Compound & Symmetry & Method & Drude plasma frequency [eV] \\
\hline
Am2MnN3 & Immm & ML-r²SCAN & 2.05 \\
BaLaNi10 & Pmmm & ML-r²SCAN & 3.45 \\
SbNi2P2 & I4/mmm & ML-r²SCAN & 5.39 \\
CaMg10C2 & Fmmm & ML-r²SCAN & 3.98 \\
Ru2Sr5Zn2 & Cmce & ML-r²SCAN & 1.93 \\
AcBiTi6 & Cmmm & ML-r²SCAN & 1.93 \\
Ca4Cu5GeMn2Sn4 & C2 & ML-r²SCAN & 2.49 \\
ScCuSb2 & P4/nmm & ML-r²SCAN & 4.83 \\
Cu2PdZr & Cmcm & ML-r²SCAN & 3.72 \\
Y5ZnIn5Cu5 & P4/mmm & ML-r²SCAN & 3.63 \\
Al6Rh5Y3 & Pmmn & ML-r²SCAN & 3.09 \\
Ca2SiBiAs & P21/m & ML-r2SCAN+rVV10 & 1.35 \\
Mo5TiV6 & Cmmm & ML-r²SCAN & 5.63 \\
Ag16Al4Cu3Zn & P4_2/m & ML-r2SCAN+rVV10 & 6.60 \\
Al2AuCaNi & Imm2 & ML-r²SCAN & 5.46 \\
In2Si2Sr & Cmcm & ML-r²SCAN & 2.91 \\
AgAlSi & P-62m & ML-r²SCAN & 4.33 \\
Al2BiRh2 & P2_1/m & ML-r2SCAN+rVV10 & 4.08 \\
Zr3TaFeCuSi & P-6m2 & ML-r²SCAN & 2.55 \\
Au2InZr3 & P4/mmm & ML-r²SCAN & 4.60 \\
AlZr2Zn4 & I4/mmm & ML-r²SCAN & 4.04 \\
Nb2CoAl3 & P4332 & ML-r²SCAN & 1.98 \\
V2AuSi2 & P4/mbm & ML-r²SCAN & 1.68 \\
Mn2Sm5Te2 & Cmcm & ML-r²SCAN & 1.47 \\